Output of a DFT surrogate for possibly hypothetical materials (not simulated directly).

| crystal | space group | theory | remark | result |
|---|---|---|---|---|
| glassy Fe84B13P3 | - | ML-r2SCAN | a learned potential made the glass; the modulus is about 15% above a fully relaxed glass's | Young's modulus 159 GPa |
| Ti4O3N2(001) surface | #123 | ML-RPBE | - | DFT-RPBE adsorption energy E_ads of O 0.35 eV |